# Predictions of a model fitted to DFT (not simulated directly)

compound  symmetry  case  theory  ω at 90% κph accumulation [1/cm]
Mn2As2O7 (manganese(II) diarsenate)  Fd-3m, #227  at 300 K  ML-r²SCAN+U  333